- AgMg2MnS4 (I-42m): ML-r²SCAN elastic constant (C66) 21.3 GPa
- La4KP5 (Cmcm): ML-r²SCAN+rVV10 elastic constant (C66) 25.7 GPa
- tetragonal Y-Ni-Ag compound Y5Ni2Ag (No. 140): ML-r²SCAN elastic constant (C66) 15.0 GPa
- Ca2NiRhSn4 (I4mm): ML-r²SCAN elastic constant (C66) 50.2 GPa
- tetragonal Ca-Rh-Sc compound Ca2RhSc8 (No. 123): ML-r²SCAN elastic constant (C66) 27.7 GPa
- orthorhombic YSc2In5Cu8P7 (No. 62): ML-r²SCAN elastic constant (C66) 51.6 GPa
- tetragonal calcium gold tin germanide (CaAuSn2Ge) (No. 107): ML-r²SCAN elastic constant (C66) 16.7 GPa
- monoclinic AgRh(WO4)2 (No. 12): ML-r²SCAN elastic constant (C66) 34.3 GPa
- monoclinic Ge2GaO4 (No. 14): ML-r²SCAN+U elastic constant (C66) 29.6 GPa
- orthorhombic strontium bismuth aluminum oxide (SrBiAlO4) (No. 19): ML-r²SCAN elastic constant (C66) 42.5 GPa
- monoclinic La-Ir-Al compound La2Ir2Al3 (No. 12): ML-r²SCAN elastic constant (C66) 33.5 GPa
- Nb2AuB2 (I-4m2): ML-r²SCAN elastic constant (C66) 161.7 GPa